Calculated results with some random noise added

With approximate HSE06, we obtain for the (Mg$_{Hf}$ + Ta$_{Hf}$) complex in m-hafnium oxide an association energy (neutral pair from neutral constituents, energy released on pairing) of 3.27 eV.